# Properties predicted by machine learning

Formula	Space group	Method	Remark	Result
TiB(001)/hexagonal CdS(10-10)	-	ML-r2SCAN+rVV10 with HSE06 band edges	this method failed a lab check	barrier height Φ_Bn 0.1 eV
Ti5VPd2Rh3	F-43m	ML-r2SCAN	-	electrical resistivity at 300 K 85 μΩ-cm
non-crystalline (SiO2)0.71(Ta2O5)0.219(Y2O3)0.071	-	an ML model of a learned potential	-	mass density (ρ) 4.2 g/cm3
Y2Co2Sn	Cmmm	ML-r2SCAN	-	bulk modulus 79 GPa
Zn0.1875Mg0.8125S0.0625Se0.9375/GaSb0.375P0.625 heterostructure on InP(001)	-	ML-HSE06+SOC	this method failed a lab check	VBM of the first layer relative to the second layer -1.9 eV
Cd3Ru on amorphous HfO2	-	ML-r2SCAN	a learned potential made the glass	unrelaxed interfacial separation energy per unit area 0.6 J/m2
Ca5P3O12F(11-20) on top of CdSnP2(100)	-	ML-r2SCAN+rVV10 with HSE06 band edges	-	VBM of the film relative to the substrate -2.9 eV
PtGe2 on top of α-Ga2O3(0001)	-	ML-r2SCAN	-	specific interface energy γ_i 1.3 J/m2